Output of a DFT surrogate (not calculations)

When monoclinic Pd2YGe2 (space group P21/m) is calculated with ML-r2SCAN, the daylight through a 10 nm film is 39 %.
We ran ML-r²SCAN+rVV10 on Tl3AlBr6 (space group Cmc21) and found that its estimated least direct gap with spin-orbit coupling is 3.2 eV.